Machine-learning estimates, not calculations

When Fm-3m Ni(100) on P4132 Nb3Al2C(100) is calculated with estimated r²SCAN+rVV10, the work of separation per unit area is 4.41 J m-2.

When cubic FeCo(110) on a cubic TiC(100) substrate is calculated with estimated r²SCAN+rVV10, the work of separation per unit area is 3.42 J m-2.

When a Ce(001) coating on orthorhombic perovskite-structured NaTaO3(120) is calculated with estimated r²SCAN+rVV10 (remark: this method failed a lab check: a work of adhesion's change between two substrates), the interface separation energy is 1.57 J m-2.

We ran estimated r²SCAN+rVV10 on cubic Th3P4(110) on a cuprite Cu2O(110) substrate and found that its work of separation per unit area is 2.75 J m-2.

When γ-Ni(110) on a hexagonal Ti(0001) substrate is calculated with estimated r²SCAN+rVV10, the work of separation per unit area is 5.8 J m-2.

We ran estimated r²SCAN+rVV10 on tetragonal CuInSe2(110) on a cubic ThO2(110) substrate and found that its work of separation per unit area is 1.06 J m-2.

We ran estimated r²SCAN+rVV10 on rhombohedral As(0001) on a B2 NdHg(110) substrate and found that its work of separation per unit area is 1.25 J m-2.

When P21/m ZrTe3(10-1) on F-43m AlSb(110) is calculated with estimated r²SCAN+rVV10 (remark: this method failed a lab check: work of separation), the work of separation per unit area is 0.8 J m-2.

When body-centered cubic Li(111) on a trigonal CaI2(0001) substrate is calculated with estimated r²SCAN+rVV10 (remark: this method failed a lab check: work of separation), the work of separation per unit area is 0.24 J m-2.

When Au(111) on Si-ended V3Si(111) (A15 structure) is calculated with estimated r²SCAN+rVV10 (remark: this method has passed no lab check, and failed one on pairs that react), the interface separation energy is 2.89 J m-2.

We ran estimated r²SCAN+rVV10 on Pm-3m CuAu3(110) on P63/mmc AuSn(10-11) and found that its work of separation per unit area is 1.97 J m-2.

We ran estimated r²SCAN+rVV10 on orthorhombic FeAl3Si2(001) on a tetragonal Ta2Ni(110) substrate and found that its work of separation per unit area is 4.67 J m-2.

We ran estimated r²SCAN+rVV10 on rhombohedral Al2O3(0001) on a β-BeO2H2(101) substrate and found that its work of separation per unit area is 1.04 J m-2.

When 3C-Ag(111) on a MgCu2-type NdPt2(110) substrate is calculated with estimated r²SCAN+rVV10, the work of separation per unit area is 2.33 J m-2.

When W5Si3-type V5Si3(101) on a tetragonal AgAuF4(101) substrate is calculated with estimated r²SCAN+rVV10 (remark: this method failed a lab check: work of separation), the work of separation per unit area is 3.54 J m-2.

When tetragonal CoSn2(100) on a trigonal SnS2(0001) substrate is calculated with estimated r²SCAN+rVV10 (remark: this method failed a lab check: work of separation), the work of separation per unit area is 0.44 J m-2.

We ran estimated r²SCAN+rVV10 on P42/mnm TaO2(101) on Fd-3m LaNi2(111) and found that its work of separation per unit area is 1.8 J m-2.

We ran estimated r²SCAN+rVV10 on Pnnm CuSe2(010) on P-3m1 MgI2(0001) (remark: this method failed a lab check: work of separation) and found that its work of separation per unit area is 0.21 J m-2.

When 6H SiC(0001)B on a hexagonal GaN(10-10) substrate is calculated with estimated r²SCAN+rVV10, the work of separation per unit area is 3.07 J m-2.

When orthorhombic HfSi2(010) on a tetragonal ZnGa2S4(100) substrate is calculated with estimated r²SCAN+rVV10 (remark: this method failed a lab check: work of separation), the work of separation per unit area is 1.67 J m-2.

When a Re(0001) coating on bismite-structured Bi2O3(−101) is calculated with estimated r²SCAN+rVV10 (remark: this method failed a lab check: a work of adhesion's change between two substrates), the interface separation energy is 1.59 J m-2.

We ran estimated r²SCAN+rVV10 on orthorhombic ScGe2(010) on a hexagonal WN(10-12) substrate and found that its work of separation per unit area is 3.83 J m-2.

When cubic MgAu(110) on a cubic LaH2(110) substrate is calculated with estimated r²SCAN+rVV10, the work of separation per unit area is 1.27 J m-2.

When P63/mmc PtSn(10-10) on Fm-3m Rh(111) is calculated with estimated r²SCAN+rVV10, the work of separation per unit area is 2.77 J m-2.